Estimated by a model fitted to DFT

At the estimated HSE06 level, a single Sr atom replacing Ga paired with an interstitial Na atom at nearest-neighbour distance in wurtzite GaN shows an equilibrium binding energy at the valence band's top of 0.1 eV.